Machine-learning estimates, not calculations

| formula | functional | remark | result |
|---|---|---|---|
| InTe(111)/Ag2F(01-11) | estimated r2SCAN+rVV10 | - | interface separation energy 1.3 J m-2 |
| KSmS2(0001)/RbDyO2(0001) | estimated r2SCAN+rVV10 | - | interface separation energy 0.5 J m-2 |
| Ti2GaN(10-10)/Bi(0001) | estimated r2SCAN+rVV10 | - | interface separation energy 1 J m-2 |
| Ru(0001)–N-terminated ε-Fe2N-type Ta2N(0001) interface | estimated r2SCAN+rVV10 | this method has passed no lab check, and failed one on pairs that react | work of interfacial separation per unit area 2.9 J m-2 |
| Tm2O3(110)/tetragonal ZrO2(100) | estimated r2SCAN+rVV10 | - | interface separation energy 2.9 J m-2 |
| Pm-3m HoHg(110) on P63/mmc Tc(10-10) | estimated r2SCAN+rVV10 | - | interface separation energy 3.3 J m-2 |
| Sr(10-11)/SrH2(011) | estimated r2SCAN+rVV10 | this method failed a lab check: work of separation | interface separation energy 0.7 J m-2 |
| Al(111)/YB12(110) | estimated r2SCAN+rVV10 | - | interface separation energy 2.5 J m-2 |
| Fm-3m Ag(100) on P-6m2 LiPd(10-11) | estimated r2SCAN+rVV10 | - | interface separation energy 2.1 J m-2 |
| RbF(100)/Cu3VSe4(100) | estimated r2SCAN+rVV10 | - | interface separation energy 0.6 J m-2 |
| I4/mmm In(101) on Im-3m K(111) | estimated r2SCAN+rVV10 | - | interface separation energy 0.7 J m-2 |
| Ni2In3(10-10)/Mo(110) | estimated r2SCAN+rVV10 | - | interface separation energy 3.4 J m-2 |
| TaAs(001)/YPd3(100) | estimated r2SCAN+rVV10 | - | interface separation energy 4.4 J m-2 |
| Ta2Si(101)/NbGa3(001) | estimated r2SCAN+rVV10 | - | interface separation energy 3.5 J m-2 |
| P63/mmc PdTe(10-10) on I41/amd ThCl4(101) | estimated r2SCAN+rVV10 | this method failed a lab check: work of separation | interface separation energy 0.3 J m-2 |
| Pd(111) on Ni2B(112) (CuAl2 structure) | estimated r2SCAN+rVV10 | this method has passed no lab check, and failed one on pairs that react | work of interfacial separation per unit area 4.1 J m-2 |
| TaS2(0001)/YGe(010) | estimated r2SCAN+rVV10 | - | interface separation energy 2.3 J m-2 |
| ScGe(001)/InSb(110) | estimated r2SCAN+rVV10 | this method failed a lab check: work of separation | interface separation energy 1 J m-2 |
| P42/mnm RuIn3(001) on P63mc CdS(11-20) | estimated r2SCAN+rVV10 | - | interface separation energy 1.4 J m-2 |
| CuZn(110)–TiO2(110) (rutile type) interface | estimated r2SCAN+rVV10 | this method failed a lab check: a work of adhesion's change between two substrates | work of interfacial separation per unit area 1.1 J m-2 |
| V(110)–SiO2(100) (rutile type) interface | estimated r2SCAN+rVV10 | this method failed a lab check: a work of adhesion's change between two substrates | work of interfacial separation per unit area 1.7 J m-2 |
| KBr(100)/RbLaSe2(10-14) | estimated r2SCAN+rVV10 | - | interface separation energy 0.5 J m-2 |
| CuInTe2(110)/AgGaTe2(110) | estimated r2SCAN+rVV10 | - | interface separation energy 0.9 J m-2 |
| Fm-3m Cu(111) on Fm-3m Pt(100) | estimated r2SCAN+rVV10 | - | interface separation energy 4.1 J m-2 |
| I4/mmm In(001) on Fm-3m LuS(100) | estimated r2SCAN+rVV10 | - | interface separation energy 1.1 J m-2 |
| CrO2(100)/Ba2ZnN2(110) | estimated r2SCAN+rVV10 | this method failed a lab check: work of separation | interface separation energy 1.3 J m-2 |
| Cu3Au(111)–rock salt-type VC(110) interface | estimated r2SCAN+rVV10 | this method has passed no lab check, and failed one on pairs that react | work of interfacial separation per unit area 3.4 J m-2 |
| RuAl(110)–TaN(10−10) (tungsten carbide type) interface | estimated r2SCAN+rVV10 | this method has passed no lab check, and failed one on pairs that react | work of interfacial separation per unit area 2.9 J m-2 |
| ZrSiS(001)/Ti2N(111) | estimated r2SCAN+rVV10 | - | interface separation energy 2.3 J m-2 |
| Pmmn Ag3Sn(001) on Pna21 BeSiN2(100) | estimated r2SCAN+rVV10 | this method failed a lab check: work of separation | interface separation energy 1.7 J m-2 |
| Pna21 MgSiN2(100) on Pnna BiTaO4(110) | estimated r2SCAN+rVV10 | - | interface separation energy 2.5 J m-2 |
| P4/mmm MnIr(110) on Pnma MoO3(100) | estimated r2SCAN+rVV10 | this method failed a lab check: work of separation | interface separation energy 2.1 J m-2 |